Machine-learning estimates, not calculations

## P4₂/mnm TiO₂ (100)/R-3m RbTmS₂ (10-14) stack
ML-r2SCAN+rVV10 results
ideal work of separation: 0.7 J m⁻²

## Pnma PtSi (101)/R-3m NaRhO₂ (0001) stack
ML-r2SCAN+rVV10 results
remark: this method failed a lab check: work of separation
ideal work of separation: 1.04 J m⁻²